Surrogate-model predictions for possibly hypothetical materials

We ran ML-r2SCAN on a neutral vacant In site (VIn) in In5CrCa (P4/mmm, No. 123) (In-rich regime) and found that its energy of formation is 0.84 eV.